Compound & Symmetry & Case & Method & Remark & Result \\
\hline
rhombohedral BaGa₁₅K₇O₃₀Y₂ & R32 & - & ML-DFT (r2SCAN) & - & formation energy from the elements -2.27 eV per atom \\
rhombohedral Bi₂OTe₂ & R3̄m & - & ML-DFT (r2SCAN) & - & ε∞ (r2SCAN) 16.4 \\
beryllium telluride (110) deposited on cesium oxide (0001) & - & - & ML-r2SCAN+rVV10 with HSE06 band edges & - & ΔEv (film relative to the substrate) -1.27 eV \\
FeNb3C4 & R3 & - & ML-DFT (r2SCAN) & - & rigidity modulus 163 GPa \\
TlGeCl3 & Pna21 & carriers: holes & ML-HSE06 with spin-orbit coupling where it matters, averaged at 300 K, over all directions & - & average effective mass of holes with the HSE06 hybrid functional 0.62 m_0 \\
InGaO₃(0001) deposited on molybdenum diselenide (0001) & - & - & ML-r2SCAN+rVV10 with HSE06 band edges & - & ΔEv (film relative to the substrate) -2.79 eV \\
Sb2Te2S & R-3m & - & ML-r2SCAN+D4 & - & rigidity modulus 18.2 GPa \\
tetragonal LaMnO₆SrW & I4̄ & - & ML-r2SCAN+U & - & effective mass of a hole (m*h) 3.7 m_0 \\
Be2PdBr6 & Pmna & - & ML-DFT (r2SCAN) & - & compression modulus 8.5 GPa \\
zirconium(0001) on top of Ti-ended 211 MAX-type Ti₂AlN(0001) & - & - & ML-r2SCAN+rVV10 & this method failed a lab check & ideal work of separation (W_sep) 4.19 J/m2 \\
monoclinic Ga₄Nb₃Ta₂ & C2/m & - & ML-DFT (r2SCAN) & - & predicted band-gap energy 0.00 eV \\
hexagonal FeS₈Ta₄ & P6₃/mmc & (0001) surface & ML-RPBE & - & ΔE_OH* (RPBE) -0.42 eV \\
SrPdO2 & Pmna & - & ML-r2SCAN+U & - & rigidity modulus 37.1 GPa \\
cubic Ca₂Nb₂O₇ & Fd3̄m & at 300 K & ML-DFT (r2SCAN) & - & isotopically pure lattice thermal conductivity 2.78 W/(m K) \\
sodium yttrium sulfide (101̄4) deposited on indium monoselenide (0001) (P6₃/mmc), fit 2 & - & - & ML-r2SCAN+rVV10 with HSE06 band edges & - & ΔEv (film relative to the substrate) -0.08 eV \\
rhombohedral BiSiTe₃ & R3̄ & - & ML-r2SCAN+rVV10 & - & compression modulus 24.3 GPa \\